ML-r2SCAN+rVV10 gives amorphous Al38Sn34In28 oxide (remark: a learned potential made the glass) an E_form of -2.27 eV/atom.

ML-r2SCAN+rVV10 gives glassy ZrO2–HfO2–Bi2O3 (54 mol% ZrO2, 31 mol% HfO2, 14.9 mol% Bi2O3) (remark: a learned potential made the glass) an E_form of -3.14 eV/atom.

ML-r2SCAN+rVV10 predicts that glassy Te68Se23In9 (remark: a learned potential made the glass) has an E_form of -0.02 eV/atom.

ML-r²SCAN gives amorphous Ni57Y36Ti7 (remark: a learned potential made the glass) an E_form of -0.27 eV/atom.

ML-r²SCAN predicts that non-crystalline Al75Mg25 (remark: a learned potential made the glass) has an E_form of 0.01 eV/atom.

ML-r2SCAN+rVV10 predicts that amorphous La64Al24Hf12 oxynitride with 83% N (remark: a learned potential made the glass) has an E_form of -1.92 eV/atom.

ML-r2SCAN+rVV10 gives glassy Ta2O5-BaO (molar ratio 78.6:21.4) (remark: a learned potential made the glass) an E_form of -3.09 eV/atom.

ML-r2SCAN+rVV10 gives glassy C74Si26 (mass density 2.052 g cm⁻³) (remark: a learned potential made the glass) an E_form of 0.57 eV/atom.

ML-r2SCAN+rVV10 gives amorphous Sb55Bi16Te29 (remark: a learned potential made the glass) an E_form of 0.03 eV/atom.

ML-r2SCAN+rVV10 predicts that glassy SnO2-Ga2O3-In2O3 (17.3 mol% Ga2O3 and 16 mol% In2O3, balance SnO2) (remark: a learned potential made the glass) has an E_form of -1.82 eV/atom.

ML-r2SCAN+rVV10 gives amorphous Zr74B9Ge9Bi8 oxide (remark: a learned potential made the glass) an E_form of -3.24 eV/atom.

ML-r2SCAN+rVV10 predicts that amorphous Sn71Zr29 oxynitride with 35% N (remark: a learned potential made the glass) has an E_form of -1.75 eV/atom.

ML-r2SCAN+rVV10 predicts that amorphous La73Hf23Zr4 oxide (remark: a learned potential made the glass) has an E_form of -3.73 eV/atom.

ML-r2SCAN+rVV10 predicts that glassy SiO2–ZnO–Al2O3 (67.7 mol% SiO2, 29.7 mol% ZnO, 2.6 mol% Al2O3) (remark: a learned potential made the glass) has an E_form of -2.66 eV/atom.

ML-r²SCAN gives amorphous Co82Zr12B6 (remark: a learned potential made the glass) an E_form of 0.01 eV/atom.

ML-r2SCAN+rVV10 gives glassy B57H3N16Si24 (mass density 2.046 g cm⁻³) (remark: a learned potential made the glass) an E_form of -0.01 eV/atom.

ML-r2SCAN+rVV10 predicts that glassy Te60Sb21S13Ge6 (remark: a learned potential made the glass) has an E_form of 0.00 eV/atom.

ML-r2SCAN+rVV10 predicts that glassy Sb66S23Te11 (remark: a learned potential made the glass) has an E_form of 0.00 eV/atom.

ML-r2SCAN+rVV10 predicts that glassy HfO2–WO3–Ta2O5 (60.5 mol% HfO2, 36.9 mol% WO3, 2.6 mol% Ta2O5) (remark: a learned potential made the glass) has an E_form of -3.03 eV/atom.

ML-r2SCAN+rVV10 gives glassy Te63Ga30As7 (remark: a learned potential made the glass) an E_form of -0.18 eV/atom.

ML-r²SCAN gives non-crystalline Fe52B31Ti17 (remark: a learned potential made the glass) an E_form of -0.14 eV/atom.

ML-r²SCAN predicts that non-crystalline W51B36Fe13 (remark: a learned potential made the glass) has an E_form of 0.07 eV/atom.

ML-r2SCAN+rVV10 predicts that amorphous Sr48Al37Ta15 oxide (remark: a learned potential made the glass) has an E_form of -3.26 eV/atom.

ML-r2SCAN+rVV10 predicts that amorphous B45Si43Zr12 oxide (remark: a learned potential made the glass) has an E_form of -2.86 eV/atom.

ML-r2SCAN+rVV10 predicts that glassy GaO0.6N0.6 (remark: a learned potential made the glass) has an E_form of -1.23 eV/atom.

ML-r2SCAN+rVV10 gives glassy Te57Ga21Se16As6 (remark: a learned potential made the glass) an E_form of -0.17 eV/atom.

ML-r2SCAN+rVV10 predicts that glassy B0.58Hf0.3Si0.12O0.68N0.68 (remark: a learned potential made the glass) has an E_form of -2.01 eV/atom.

ML-r²SCAN gives amorphous Ni55B23Mg14Co8 (remark: a learned potential made the glass) an E_form of -0.13 eV/atom.

ML-r2SCAN+rVV10 gives glassy Al2O3–ZrO2–TeO2 (29.9 mol% Al2O3, 55.8 mol% ZrO2, 14.3 mol% TeO2) (remark: a learned potential made the glass) an E_form of -3.18 eV/atom.

ML-r²SCAN predicts that non-crystalline Ca73Ti12W8Mo7 (remark: a learned potential made the glass) has an E_form of 0.23 eV/atom.

ML-r2SCAN+rVV10 predicts that glassy SnO0.63N0.91 (remark: a learned potential made the glass) has an E_form of -0.70 eV/atom.

ML-r²SCAN gives non-crystalline Mo77Ti16Ni7 (remark: a learned potential made the glass) an E_form of 0.22 eV/atom.